Learned estimates of DFT results for real and hypothetical materials (not simulated directly)

tetragonal Cr2Rh9Zn (space group #123) by ML-r²SCAN => ΔH_f -0.1 eV atom⁻¹
cubic Pd8HfMg2 (space group #225) by ML-r²SCAN => ΔH_f -0.6 eV atom⁻¹
NaSr3GaSb2Te2 (space group P21/c) by ML-r²SCAN+rVV10 => ΔH_f -1.3 eV atom⁻¹
monoclinic RbAgCaBr4 (space group #11) by ML-r²SCAN+rVV10 => ΔH_f -1.7 eV atom⁻¹
orthorhombic MoRh2Al8 (space group #71) by ML-r²SCAN => ΔH_f -0.6 eV atom⁻¹
tetragonal AcNi2As2 (space group #129) by ML-r²SCAN => ΔH_f -0.9 eV atom⁻¹
monoclinic Y2WCoPt4B2 (space group #10) by ML-r²SCAN => ΔH_f -0.7 eV atom⁻¹
tetragonal La3ScSb4Se12 (space group #107) by ML-r²SCAN+rVV10 => ΔH_f -1.2 eV atom⁻¹
orthorhombic Na2CrO4 (space group #70) by ML-r²SCAN0 => ΔH_f -2.0 eV atom⁻¹
hexagonal La5Sb3 (space group #193) by ML-r²SCAN+rVV10 => ΔH_f -1.2 eV atom⁻¹
triclinic Ba4Sr2Ti2SnO12 (space group #2) by ML-HSE => ΔH_f -2.9 eV atom⁻¹
tetragonal SmRh2Ge2 (space group #139) by ML-r²SCAN => ΔH_f -1.0 eV atom⁻¹
cubic Sc2As2SO7 (space group #215) by ML-r²SCAN => ΔH_f -2.3 eV atom⁻¹
WNiP6 (space group C2/m) by ML-r²SCAN => ΔH_f -0.3 eV atom⁻¹
tetragonal Hf2Pt9Cd (space group #123) by ML-r²SCAN => ΔH_f -0.9 eV atom⁻¹
hexagonal Y3Mg3PtCu2 (space group #193) by ML-r²SCAN => ΔH_f -0.4 eV atom⁻¹